# A fitted model's guesses

We ran ML-r2SCAN+rVV10 on amorphous Al–Ba–Zr–O (26.7 at.% Al, 9.9 at.% Ba, 4.5 at.% Zr and 58.9 at.% O) (remark: a learned potential made the glass) and found that its E_form is -3.30 eV per atom.